Machine-learning estimates, not calculations

* cubic Ir (100)/tetragonal Zr3Si (100): ML-estimated r2SCAN+rVV10 interfacial work of separation 5.8 J m-2
* P-62m Pd2Si(0001) on C2/m TaTe2(20-1): ML-estimated r2SCAN+rVV10 interfacial work of separation 1.3 J m-2